# Estimates from a network trained on simulations for materials that may not exist (not simulated directly)

Calculations on amorphous In43Ag32Zn25 oxide with ML-r2SCAN+rVV10 (remark: a learned potential made the glass) yield an elastic modulus of 84 GPa.

With ML-r2SCAN+rVV10, we obtain for CuInGe2P4 (Pc) a G of 50 GPa.

Calculations on Ta2Ba4K3Tl3O12 (C2/m) with ML-r2SCAN+rVV10 yield a bulk elastic modulus of 55 GPa.

Calculations on MgBaGeO4 (Pnma) with ML-r2SCAN+rVV10 yield an isotopically pure average lattice thermal conductivity at 300 K (r2SCAN, BTE) of 2.51 W m⁻¹ K⁻¹.

Calculations on W2Sc3Mg6Ba (P21/c) with ML-DFT-r2SCAN (remark: without LO-TO splitting) yield a highest Γ-point phonon frequency of 303 1/cm.

With ML-r2SCAN with HSE06 band edges, we obtain for AlGaN2 (0001) contacted by Zr2Ga (remark: this method failed a lab check) a Schottky barrier height for electrons of 0.75 eV.

With ML-r2SCAN+rVV10 with HSE06 band edges, we obtain for antimonene monolayer contacted by Cu (110) (remark: this method failed a lab check) a Schottky barrier height for electrons of 0.67 eV.

Calculations on melt-quenched amorphous Si0.81Mg0.13B0.06O0.684N0.771 with ML-r2SCAN+rVV10 (remark: a learned potential made the glass) yield a per-atom formation energy of -1.87 eV per atom.

With ML-r2SCAN with HSE06 band edges, we obtain for GaN (10-10) contacted by Ta (remark: this method failed a lab check) a Schottky barrier height for electrons of 0.62 eV.

With ML-DFT-r2SCAN, we obtain for V2YLa2N6 (P-1) a Drude plasma energy ħΩ_p of 1.42 eV.

Calculations on AlCo6Mn5 (Cmmm) with ML-DFT-r2SCAN yield an E_f of -0.18 eV per atom.

Calculations on Ag4Zn4Na3KSe8 (Cc) with ML-DFT-HSE06 yield an estimated energy band gap of 1.57 eV.